| compound | space group | case | theory | result |
|---|---|---|---|---|
| SnAsIn3Se8 | #160 | temp. 300 K | ML-r²SCAN | isotopically pure lattice thermal conductivity 1.1 W/(m K) |
| CeTa4Al8(100) slab | #139 | - | ML-RPBE | adsorption energy of N by RPBE -2.0 eV |